At the ML-r2SCAN+rVV10, quasi-harmonic to first order level, orthorhombic AsTiZn [Immm, No. 71] shows a r²SCAN orientation-averaged coefficient of linear thermal expansion at 300 K of 12.9 ppm/K.
According to ML-r2SCAN, quasi-harmonic to first order, Hf4Zr8Fe3SnPd2 [P4/mcc] has a r²SCAN orientation-averaged coefficient of linear thermal expansion at 300 K of 8.4 ppm/K.